Output of a DFT surrogate for real and hypothetical materials (not simulated directly).

We ran ML-r²SCAN on melt-quenched amorphous Sc0.72Al0.28O1.5 (remark: a learned potential made the glass) and found that its static dielectric constant is 16.8. We ran ML-r²SCAN on melt-quenched amorphous In0.72Si0.24Ga0.04O1.62 (remark: a learned potential made the glass) and found that its static dielectric constant is 12.8. We ran ML-r²SCAN on melt-quenched amorphous Al0.4Li0.37B0.23O1.13 (remark: a learned potential made the glass) and found that its static dielectric constant is 6.86. When amorphous Ge40Nb13Sb10Se37 is calculated with ML-r²SCAN (remark: a learned potential made the glass), the static dielectric constant is 22.8.